# Surrogate-model predictions for possibly hypothetical materials (not first-principles results)

Calculations on amorphous Lu0.83Zr0.12Al0.03Si0.02OxNy (N/(N+O) = 0.5) with ML-r2SCAN+rVV10 (remark: a learned potential made the glass) yield a formation energy E_f of -2.60 eV/atom.
Calculations on Ca3Ta2Hg6Se10S3 (space group Cmc21) with ML-r2SCAN meta-GGA yield a high-frequency dielectric constant ε_∞ (r2SCAN) of 7.14.
Calculations on the W (110)–PdCoO2 (01−12) interface with ML-r2SCAN+rVV10 (remark: this method failed a lab check) yield a W_sep of 3.54 J/m2.
Calculations on a neutral Ba vacancy in BaAs2O6 (space group P-31m) (Ba-rich) with ML-r2SCAN meta-GGA yield an E_form of 12.35 eV.
With ML-r2SCAN meta-GGA, we obtain for Rh in the Ta matrix (T = 450 K) a grain boundary segregation free energy of -0.62 eV.
With ML-r2SCAN meta-GGA, we obtain for Bi4O3(BO3)2 (space group #14) an E_form of -1.76 eV/atom.
With ML-r2SCAN meta-GGA, we obtain for the CdBe2Te3 (010) surface (space group #44) a surface formation energy of 0.32 J/m2.
With ML-r2SCAN+rVV10, we obtain for the Co (0001)–Al-terminated Ta2AlC (0001) interface (remark: this method failed a lab check) a W_sep of 4.13 J/m2.
Calculations on Zr in dilute solid solution in W (space group #229) with ML-r2SCAN meta-GGA yield an enthalpy of dissolution of the solute from its elemental form of 0.12 eV.
Calculations on Sc4Hf11MgN16 (space group #123) with ML-DFT-LDA yield a rigidity modulus of 196 GPa.
Calculations on Al_S in Zn8TlAl7As8S8 (space group #160) (in the growth environment that most promotes this defect) with ML-r2SCAN+rVV10 with HSE06 band edges (remark: further charges may be stable) yield a defect formation energy E^f for a mid-gap Fermi level of 3.62 eV.
With ML-r2SCAN meta-GGA, we obtain for the Ba4SnNb2O12 (0001) surface (space group #166) an ionization potential of 4.88 eV.
With ML-r2SCAN+rVV10, we obtain for amorphous Hf0.59Lu0.25Sc0.16O1.795 (remark: a learned potential made the glass) a formation energy E_f of -3.76 eV/atom.
With ML-r2SCAN meta-GGA, we obtain for the (001) surface of Na6In2GaAs5 (space group Pm) an ionization potential of 2.82 eV.
With ML-r2SCAN+rVV10, we obtain for amorphous Hf65In35 oxide (remark: a learned potential made the glass) a mass density of 8.61 g/cm³.
With ML-r2SCAN+rVV10, we obtain for amorphous B0.65Ti0.18La0.17O1.59 (remark: a learned potential made the glass) a mass density of 3.48 g/cm³.
Calculations on Ca3Pd5Al6 (space group #59) with ML-r2SCAN meta-GGA yield an E_form of -0.77 eV/atom.
With ML-r2SCAN meta-GGA, we obtain for Mo5Si3 on AlGaAs2(110) an interface energy E_int of 1.64 J/m2.
Calculations on Sc3LaAs2 (space group #71) with ML-r2SCAN+rVV10 yield a bulk modulus K of 77 GPa.
Calculations on the Ag2MoO4 (010) surface (space group #62) (from the bulk band edges) with ML-r2SCAN meta-GGA yield an ionization potential of 6.50 eV.
Calculations on a hexagonal WN (10-10)/tetragonal MgSiAs2 (001) stack with ML-r2SCAN+rVV10 (remark: this method failed a lab check) yield a W_sep of 1.02 J/m2.
Calculations on I4/mmm TiAl3(001) on F-43m GaP(110) with ML-r2SCAN+rVV10 with HSE06 band edges (remark: this method failed a lab check) yield a Schottky barrier to the conduction band of 1.21 eV.
Calculations on Rb2KP (space group P63/mmc) with ML-r2SCAN+rVV10 yield an average electron effective mass of 0.194 mₑ.
With ML-r2SCAN and HSE06, we obtain for GdTaO4 (space group I41/a) a static dielectric constant ε_0 of 18.3.